formula, method, remark, result
Ta2Se contact to ML h-BN, ML-r2SCAN+rVV10, -, unrelaxed work of separation 0.30 J/m²
"amorphous SiO2/HfO2 with an oxide layer of Ti, at 3.6×10¹⁴ cations/cm²", ML-DFT (r2SCAN), a learned potential made the glass; this method failed a lab check; the HfO2 is largely crystalline, threshold shift -0.090 V